According to ML-vdW-DF-cx, CeCuAu (space group P213) has a net magnetic moment of 0.04 μB/atom.
According to ML-r2SCAN, Co<sub>40</sub>Fe<sub>36</sub>Ta<sub>6</sub>B<sub>18</sub> glass (remark: a learned potential made the glass) has a mean bond length of 2.48 Å.